Estimates from a network trained on simulations for possibly hypothetical materials:

When Y2ScTi5Ir5Rh5 [Amm2] is calculated with ML-DFT (r2SCAN), the speed of sound (transverse waves) is 2.56 km/s. We ran ML-DFT (r2SCAN) on Al<sub>2</sub>RhCa<sub>2</sub> [C2/m, #12] and found that its speed of sound (transverse waves) is 2.71 km/s. We ran ML-DFT (r2SCAN) on NbBiBa<sub>2</sub>O<sub>6</sub> [C2/m, #12] and found that its speed of sound (transverse waves) is 2.49 km/s. When BaSrAg2Al2 [P-3m1] is calculated with ML-DFT (r2SCAN), the speed of sound (transverse waves) is 1.59 km/s. When Ag<sub>13</sub>Cu<sub>3</sub>Zn<sub>11</sub>Y<sub>3</sub> [Cmcm, #63] is calculated with ML-DFT (r2SCAN), the speed of sound (transverse waves) is 1.90 km/s. We ran ML-DFT (r2SCAN) on Ca3Mn3In7Si5 [P63/mmc] and found that its speed of sound (transverse waves) is 2.72 km/s. We ran ML-DFT (r2SCAN) on Rh<sub>4</sub>BaB<sub>4</sub> [P4<sub>2</sub>/n, #86] and found that its speed of sound (transverse waves) is 3.19 km/s. When Sn<sub>4</sub>CaSe<sub>5</sub> [Immm, #71] is calculated with ML-r2SCAN+rVV10, the speed of sound (transverse waves) is 2.34 km/s. When YPt2Be2 [P4/nmm] is calculated with ML-DFT (r2SCAN), the speed of sound (transverse waves) is 1.98 km/s. We ran ML-DFT (r2SCAN) on Ga<sub>3</sub>AuCu<sub>4</sub>La<sub>2</sub> [P2/m, #10] and found that its speed of sound (transverse waves) is 1.66 km/s. When Y<sub>5</sub>AsS<sub>4</sub> [Immm, #71] is calculated with ML-DFT (r2SCAN), the speed of sound (transverse waves) is 3.26 km/s. When Lu<sub>4</sub>Sr<sub>3</sub>O<sub>9</sub> [P2/m, #10] is calculated with ML-DFT (r2SCAN), the speed of sound (transverse waves) is 2.83 km/s. When ZnPd<sub>3</sub>Mg<sub>4</sub> [P4/mmm, #123] is calculated with ML-DFT (r2SCAN), the speed of sound (transverse waves) is 2.38 km/s. We ran ML-DFT (r2SCAN) on Ge<sub>2</sub>Pt<sub>3</sub>S<sub>8</sub> [Pbam, #55] and found that its speed of sound (transverse waves) is 1.86 km/s. We ran ML-DFT (r2SCAN) on Rh<sub>2</sub>Pd<sub>3</sub>Ni<sub>3</sub>Mg<sub>16</sub> [P-1, #2] and found that its speed of sound (transverse waves) is 2.64 km/s. We ran ML-DFT (r2SCAN) on Ga<sub>4</sub>CdP<sub>4</sub>O [R3m, #160] and found that its speed of sound (transverse waves) is 3.29 km/s. We ran ML-r2SCAN+rVV10 on CrPSe<sub>3</sub>S [C2/m, #12] and found that its speed of sound (transverse waves) is 2.08 km/s. When AgPN<sub>2</sub> [I-42d, #122] is calculated with ML-DFT (r2SCAN), the speed of sound (transverse waves) is 3.79 km/s. When Mg<sub>2</sub>AsTe [R-3m, #166] is calculated with ML-r2SCAN+rVV10, the speed of sound (transverse waves) is 2.39 km/s. When InBiMnS<sub>4</sub> [Imma, #74] is calculated with ML-DFT (r2SCAN), the speed of sound (transverse waves) is 2.15 km/s. We ran ML-DFT (r2SCAN) on MgTmY<sub>2</sub>N [P4/mmm, #123] and found that its speed of sound (transverse waves) is 3.18 km/s. When La3Ga5SnO14 [P321] is calculated with ML-DFT (r2SCAN), the speed of sound (transverse waves) is 2.76 km/s. When TaTi<sub>3</sub>Sb [Pm-3m, #221] is calculated with ML-DFT (r2SCAN), the speed of sound (transverse waves) is 2.80 km/s. When Ag<sub>5</sub>ZrCa<sub>3</sub>Sr [P1, #1] is calculated with ML-DFT (r2SCAN), the speed of sound (transverse waves) is 1.79 km/s. We ran ML-DFT (r2SCAN) on LaZn [Pm-3m] and found that its speed of sound (transverse waves) is 1.99 km/s. When GeTiRh<sub>6</sub> [P-6m2, #187] is calculated with ML-DFT (r2SCAN), the speed of sound (transverse waves) is 3.08 km/s. We ran ML-DFT (r2SCAN) on Zr2TaTiCu [P42/mmc] and found that its speed of sound (transverse waves) is 2.15 km/s. We ran ML-DFT (r2SCAN) on Fe<sub>48</sub>CrGe<sub>15</sub> [Fmm2, #42] and found that its speed of sound (transverse waves) is 2.68 km/s. We ran ML-DFT (r2SCAN) on GaAuTi<sub>2</sub> [P4/mmm, #123] and found that its speed of sound (transverse waves) is 2.62 km/s. When Gd<sub>2</sub>GeO<sub>4</sub> [Ama2, #40] is calculated with ML-DFT (r2SCAN), the speed of sound (transverse waves) is 2.50 km/s. When Ti5NbIr6 [Immm] is calculated with ML-DFT (r2SCAN), the speed of sound (transverse waves) is 2.73 km/s. When Rh<sub>4</sub>In<sub>3</sub>Ca [R-3m, #166] is calculated with ML-DFT (r2SCAN), the speed of sound (transverse waves) is 2.61 km/s.